Estimated by a model fitted to DFT

ML-predicted r2SCAN+rVV10 predicts that P63/mmc NiSb(10-10) on Pnma BaCu2S2(100) (remark: this method failed a lab check: work of separation) has a work of separation per unit area of 1.41 J/m^2.